{"compound": "Ia-3 Lu2O3(100) on P3121 Te(10-10)", "method": "ML-r2SCAN+rVV10", "remark": "this method failed a lab check", "interfacial work of separation [J m-2]": 0.86}
{"compound": "cubic V3Sb(100)/tetragonal CuAl2(110), coincidence cell 2", "method": "ML-r2SCAN+rVV10", "remark": "this method failed a lab check", "interfacial work of separation [J m-2]": 3.26}
{"compound": "rhombohedral Y6WO12(11-20)/hexagonal WSe2(0001)", "method": "ML-r2SCAN+rVV10", "remark": "this method failed a lab check", "interfacial work of separation [J m-2]": 0.41}
{"compound": "hexagonal Zr(10-11)/rhombohedral double perovskite Ba2BiSbO6(11-20)", "method": "ML-r2SCAN+rVV10", "remark": "this method failed a lab check", "interfacial work of separation [J m-2]": 4.25}
{"compound": "fcc Cu(100)/hexagonal NbSe2(0001)", "method": "ML-r2SCAN+rVV10", "remark": "this method failed a lab check", "interfacial work of separation [J m-2]": 1.54}
{"compound": "tetragonal Ta4N5(100)/cubic K2Pt(111)", "method": "ML-r2SCAN+rVV10", "remark": "this method failed a lab check", "interfacial work of separation [J m-2]": 1.26}
{"compound": "cubic Ca(111)/monoclinic TaON(111)", "method": "ML-r2SCAN+rVV10", "remark": "this method failed a lab check", "interfacial work of separation [J m-2]": 2.15}
{"compound": "tetragonal YSi2(103)/tetragonal Cr5B3(101)", "method": "ML-r2SCAN+rVV10", "remark": "this method failed a lab check", "interfacial work of separation [J m-2]": 3.70}
{"compound": "Im-3m Ta(100) on F-43m ZnS(110)", "method": "ML-r2SCAN+rVV10", "remark": "this method failed a lab check", "interfacial work of separation [J m-2]": 2.50}
{"compound": "cubic NaBr(110)/rhombohedral NaInSe2(11-20)", "method": "ML-r2SCAN+rVV10", "remark": "this method failed a lab check", "interfacial work of separation [J m-2]": 0.49}
{"compound": "double perovskite Ca3WO6(010)/tetragonal SnO2(101)", "method": "ML-r2SCAN+rVV10", "remark": "this method failed a lab check", "interfacial work of separation [J m-2]": 2.41}
{"compound": "MgCu2-type HfMo2(111)/orthorhombic FeP2(101)", "method": "ML-r2SCAN+rVV10", "remark": "this method failed a lab check", "interfacial work of separation [J m-2]": 4.76}